Values estimated by a neural network for materials that may not exist.

ML-r2SCAN+U and HSE06 run on AgTiF5 [C2/c] finished: static dielectric constant = 11.2
ML-r²SCAN run on amorphous Si40Mo42B18 (remark: a learned potential made the glass; the modulus is about 15% above a fully relaxed glass's) finished: E = 207 GPa